Wherever a method is named below, the value is a machine-learned estimate of what it would give, not a calculation or measurement. Some random noise has been added.

For a system consisting of an extra platinum atom between lattice sites held at a vacancy with two S on neighbouring lattice sites in diamond-cubic Ge (Fd-3m), the ML-HSE06 interstitial detachment energy (cost of moving the added interstitial far from the cluster, all species neutral) is about 2.28 eV.
The entry for Br on Te's site next to interstitial Zr in zinc-blende CdTe (F-43m) records the ML-HSE06 pairing energy (isolated defects minus complex) for neutral defects as about 0.58 eV.
At the ML-HSE06 level, the E_b for neutral defects (positive = bound) for the (F_O + H_i) complex in cuprite (copper(I) oxide) is 1.9 eV.
The value we adopt for the ML-r2SCAN interfacial segregation energy of an interface between Tm and SiGe(001) containing the silver interstitial (remark: an idealized interface) is -2.4 eV.
System: an adsorbed nickel atom and a single palladium atom replacing Mo in adjacent positions in the MoS2 monolayer lattice; functional: ML-HSE06; neutral binding energy (referenced to the two isolated neutral defects, positive if pairing is favoured): 2.4 eV.
Modelling Pt(111) bonded to Ni2B(101) with chlorine at 9.4 atoms per nm² in between (remark: not checked against measurements) with ML-r2SCAN, one finds that the relaxed interfacial work of separation is 0.6 J/m².
With ML-HSE06, the association energy (energy released on pairing) for neutral pair from neutral constituents for Ag on Ga's site next to vanadium on Ga's site in β-Ga2O3 (C2/m) is about 3.8 eV.
The ML-r2SCAN+rVV10 functional places the relaxed work of adhesion for the TiN(001)/TiSi(210) boundary decorated with 4.1e14 atoms/cm² of hydrogen (remark: this method has passed no lab check, and failed one on pairs that react) at 1.2 J/m².
System: an extra copper atom between lattice sites in the interfacial region of Rh2Sn/Ge(001) (remark: an idealized interface); functional: ML-r2SCAN; interfacial dopant segregation energy: -1.4 eV.
The ML-r2SCAN value of the interface segregation energy for boron at an interstitial site at the plane of contact between Gd3Si5 and Ge(001) (remark: an idealized interface) is about -2.78 eV.
At the ML-r2SCAN level, the relaxed separation work (lower of the values for leaving the impurity on the film or on the substrate) for SrO-terminated SrTiO3(001) covered first with fluorine at 0.20 monolayer coverage and then with Nb(110) (remark: not checked against measurements) is about 0.69 J/m².
Entry for Na in an interstitial position next to Li in an interstitial position in bixbyite In$_2$O$_3$: ML-HSE06 binding energy (positive if they attract) (between neutral defects) = 0.5 eV.
ML-r2SCAN segregation energy per dopant atom for one niobium atom in an interstitial position at an interface site in the a-Zr0.9Al0.1O1.95/Si(001) stack (remark: an idealized interface; a learned potential made the glass): about -0.1 eV.
Modelling Cr(110) on YOF(0001) with 1/3 ML of sulfur between them (remark: not checked against measurements) with ML-r2SCAN, one finds that the relaxed adhesion energy (work per area to split the interface, minimized over which surface keeps the impurity) is 0.02 J/m².
The binding energy (positive if they attract) (between neutral defects) obtained with ML-HSE06 for a F–Si defect pair (F_{P}–Si_{In}) in indium monophosphide (InP) is 0.3 eV.
